Machine-learning estimates, not calculations

[ML-predicted r2SCAN+rVV10] P-31m Ta2N(0001) on I4/mcm CoSn2(110): work of separation (WoS) = 3.9 J/m2
[ML-predicted r2SCAN+rVV10] titanium dioxide (112) [I41/amd] covered by ZrMo2(100) (remark: this method failed a lab check: work of separation): work of separation (WoS) = 2.72 J/m2
[ML-predicted r2SCAN+rVV10] praseodymium nitride (100) covered by cadmium diphosphide (100): work of separation (WoS) = 0.94 J/m2
[ML-predicted r2SCAN+rVV10] BaNb4O6(100) covered by ditantalum boride (211): work of separation (WoS) = 3.34 J/m2
[ML-predicted r2SCAN+rVV10] aluminum antimonide (110) covered by Mo2GaC(10-10) (remark: this method failed a lab check: work of separation): work of separation (WoS) = 1.07 J/m2
[ML-predicted r2SCAN+rVV10] lanthanum fluoride selenide (10-10) covered by dinickel germanide (100) (remark: this method failed a lab check: work of separation): work of separation (WoS) = 0.48 J/m2
[ML-predicted r2SCAN+rVV10] pentamolybdenum trisilicide (110) covered by tantalum digermanide (0001): work of separation (WoS) = 3.86 J/m2
[ML-predicted r2SCAN+rVV10] Fm-3m YH2(110) on Cmcm FeAl6(100): work of separation (WoS) = 1.89 J/m2
[ML-predicted r2SCAN+rVV10] SrCaSn(100) covered by RbDyO2(0001): work of separation (WoS) = 0.67 J/m2
[ML-predicted r2SCAN+rVV10] dirhodium phosphide (111) covered by Ti2AlN(0001): work of separation (WoS) = 4.53 J/m2
[ML-predicted r2SCAN+rVV10] gallium antimonide (110) covered by Nb3Au(110) (remark: this method failed a lab check: work of separation): work of separation (WoS) = 2.71 J/m2
[ML-predicted r2SCAN+rVV10] LiRhO2(10-14) covered by arsenic pentoxide (100): work of separation (WoS) = 1.98 J/m2